Estimated by a model fitted to DFT

Q: What does ML-estimated r²SCAN+rVV10 give for rutile IrO2 (100) covered by hexagonal Ta3AlC2 (0001)?
A: The work of separation is 5.36 J/m².

Q: What does ML-estimated r²SCAN+rVV10 give for orthorhombic PdF4 (110) covered by MAX-phase Zr2InN (0001) (remark: this method failed a lab check: work of separation)?
A: The work of separation is 8.78 J/m².